Surrogate-model predictions

ML-predicted HSE06 predicts that the B_Hf-C_Hf pair in monoclinic HfO2 (remark: shallow levels aren't counted) has a transition level above valence band (-1/-3) of 4.29 eV. ML-estimated r2SCAN gives Co on interstitial sites [+2] in Ga2O3 (β-phase) a rate-limiting migration barrier of 0.33 eV. surrogate HSE06 predicts that Li on Al's site next to Na on Al's site in α-Al2O3 [R-3c] has a complex binding energy for total charge -1 of 1.45 eV. ML-estimated HSE06 gives Ta on Ga's site next to interstitial N in ZB GaAs a binding energy for E_F pinned at the valence band's top of 0.31 eV.